Surrogate-model predictions

wurtzite AlN in P63mc, C on N's site next to La on Al's site / surrogate HSE06 (remark: shallow levels aren't counted) / transition level above valence band (+3/+1) 0.69 eV
wurtzite GaN, vacant N site beside an Y_Ga substitution / ML-estimated HSE06 (remark: shallow levels aren't counted) / +2/+1 level relative to the VBM 0.49 eV
monoclinic HfO2, Hf on O's site next to Lu on Hf's site / estimated HSE06 (remark: shallow levels aren't counted) / transition level above valence band (+1/0) 3.89 eV
rhombohedral LaAlO3, Fe on Al's site next to Sb on La's site / ML-estimated HSE06 (remark: shallow levels aren't counted) / transition level above valence band (-1/-3) 4.7 eV
zinc-blende GaAs in F-43m, N_i defect immediately neighbouring Zr substituting for Ga / surrogate HSE06 (remark: shallow levels aren't counted) / ε(+1/0) referenced to the valence band edge 0.21 eV
beta-Si3N4 in P63/m, Li at an interstitial site and an empty Si lattice site on neighbouring sites / ML-estimated HSE06 (remark: shallow levels aren't counted) / 0/-1 charge-state transition energy above the VBM 0.83 eV
cuprite Cu2O, Te on O's site next to W on Cu's site / ML-HSE06 (remark: shallow levels aren't counted) / transition level above valence band (+1/0) 1.44 eV
alpha-Al2O3, single Be atom replacing Al next to Ge on the Al sublattice / ML-estimated HSE06 (remark: shallow levels aren't counted) / transition level above valence band (-2/-4) 8.09 eV